compound  space group  case  theory  lattice thermal conductivity along [001] [W m⁻¹ K⁻¹]
MoGaO4  No. 60  at 300 K  ML-r2SCAN+U  7
HfTi3SiO10  Amm2  at 300 K  ML-r2SCAN  4
LaSr2N3  No. 2  at 300 K  ML-r2SCAN  2.1
ScNb3As6O24  No. 146  at 300 K  ML-r2SCAN  1.2